## a-Ta₂O₅–ZnO (48.1 mol% Ta₂O₅, 51.9 mol% ZnO)
ML-r2SCAN+rVV10 results
remark: a learned potential made the glass
formation energy: -2.70 eV/atom

## a-W₀.₅₄Al₀.₄₆O₁.₅₇N₀.₄₉
ML-r2SCAN+rVV10 results
remark: a learned potential made the glass
density: 5.83 g/cm³

## a-Se₄₂Sb₃₇S₂₁
ML-r2SCAN+rVV10 results
remark: a learned potential made the glass
Young's modulus: 19.9 GPa

## a-In₂O₃–Ga₂O₃–WO₃ (47.3 mol% In₂O₃, 31.2 mol% Ga₂O₃, 21.4 mol% WO₃)
ML-r2SCAN with HSE06's shift results
remark: a learned potential made the glass; this method failed a lab check
estimated Tauc gap: 3.21 eV

## La₂Ba₅As₄S₁₄ (P3̄m1, #164)
ML-HSE06 results
estimated band gap: 2.46 eV

## Fm-3m NaF(100) on Fddd TiGe2(001)
ML-r2SCAN+rVV10 results
remark: this method failed a lab check
work of separation: 0.48 J/m²

## PtNi₇Co₂Ti₂Sc (Pmmn, #59)
ML-r2SCAN results
plasma frequency: 2.73 eV

## GaIn₅Rh₆ (Cmmm, #65), (100) facet
ML-r2SCAN results
adsorption energy of F by r2SCAN: -0.19 eV

## ordered Ge₀.₅Si₀.₅ (P3₁12, #151), Sb_Ge center, at the defect's most favorable μ limit
ML-r2SCAN with HSE06 band edges results
remark: further charges may be stable
formation energy with Fermi level in mid gap: 0.83 eV

## Pnma Fe3C(010) on Pmc21 InGaN2(010) [wurtzite (10-10)]
ML-r2SCAN+rVV10 with HSE06 band edges results
remark: this method failed a lab check
electron barrier: -0.08 eV

## Al2InGa (Pmmn)
ML-r2SCAN results
formation energy: 0.10 eV/atom

## MgBaSbCl (R3̄m, #166)
ML-r2SCAN+rVV10, without spin-orbit coupling, averaged at 300 K, over all directions results
mean hole mass: 1.09 mₑ

## a-B₂O₃-GeO₂-La₂O₃ (molar ratio 80.4:13.1:6.5)
ML-r2SCAN results
remark: a learned potential made the glass
static dielectric constant: 5.01

## Ba2PtO4 (I4/mmm)
ML-r2SCAN results
remark: without LO-TO splitting
highest zone-center phonon: 559 cm-1

## AlPtZr (P6̄2m, #189), aluminum vacancy migration, path: the easiest
ML-r2SCAN on a learned potential's paths results
migration barrier: 1.32 eV

## In (I4/mmm, #139), isolated Al impurity
ML-r2SCAN results
heat of solution from its element: 0.55 eV

## B2O3 (Cmc21), Ge on B's site, in the growth that favours it most
ML-r2SCAN with HSE06 band edges results
remark: further charges may be stable
formation energy with Fermi level in mid gap: 3.29 eV

## a-SiO₂–MgO–TiO₂ (63 mol% SiO₂, 31 mol% MgO, 6 mol% TiO₂)
ML-HSE06 results
remark: a learned potential made the glass
estimated gap with tail states: 4.62 eV

## Cd(0001) on Si-ended Ti3SiC2(0001) (312 MAX structure)
ML-r2SCAN+rVV10 results
remark: this method failed a lab check
work of separation: 1.45 J/m²

## Ti₅B₄S₃ (P6₃/mmc, #194)
ML-r2SCAN results
estimated band gap: 0.00 eV

## Ti12RuIn3 (P4/mmm)
ML-r2SCAN results
estimated band gap: 0.00 eV

## Al3Sc(111) on HfO2(001) (tetragonal zirconia structure)
ML-r2SCAN+rVV10 results
remark: this method failed a lab check
work of separation: 1.32 J/m²

## MgY2O4 (Cmce)
an ML model of a calculation of effective masses (r2SCAN on HSE06's structure, without spin-orbit coupling) results
mean hole mass: 2.07 mₑ

## P-6m2 ZrTe(10-11) on Fd-3m Mg2GeO4(111)
ML-r2SCAN+rVV10 results
remark: this method failed a lab check
work of separation: 3.20 J/m²